Machine-learning estimates, not calculations

formula  method  remark  work of separation [J/m²]
cubic HoTl(100)/fcc Au(110)  ML-estimated r2SCAN+rVV10  -  3.5
Pm-3m LaCd(111) on Fm-3m Ir(111)  ML-estimated r2SCAN+rVV10  -  3.4
monoclinic Bi₂In₄S₉(100)/zinc-blende BeTe(100)  ML-estimated r2SCAN+rVV10  -  0.6
hexagonal Ru(0001)/tetragonal PtS(101)  ML-estimated r2SCAN+rVV10  this method failed a lab check: work of separation  2.8
marcasite-type CuSe₂(101)/trigonal CdAs₂O₆(10-11)  ML-estimated r2SCAN+rVV10  this method failed a lab check: work of separation  0.3
rhombohedral B₆As(0001)/hexagonal GaN(0001)B  ML-estimated r2SCAN+rVV10  -  4.2
P-3m1 ZrTe2(0001) on I4/mmm Ba2ZnN2(101)  ML-estimated r2SCAN+rVV10  this method failed a lab check: work of separation  0.6
chalcopyrite CuBS₂(110)/monoclinic Al₂O₃(100)  ML-estimated r2SCAN+rVV10  -  0.3
hexagonal NiAs(10-10)/cubic Nb₃Sn(100)  ML-estimated r2SCAN+rVV10  -  3.2
P63/mmc PtSb(10-11) on C2/m TaAs2(20-1)  ML-estimated r2SCAN+rVV10  -  1.8
marcasite-type CuSe₂(010)/pyrochlore Bi₂Ru₂O₇(100)  ML-estimated r2SCAN+rVV10  -  0.7
P63/mcm Sc5Ge3(0001) on Pm-3m TiRe(111)  ML-estimated r2SCAN+rVV10  -  4.6